Surrogate-model predictions

| compound | functional | work of interfacial separation [J/m^2] |
|---|---|---|
| Pnma BaCl2(001) on C2/c LaNbO4(22-1) | surrogate r2SCAN+rVV10 | 0.9 |
| Ga(001)/VB(001) stack | surrogate r2SCAN+rVV10 | 3.3 |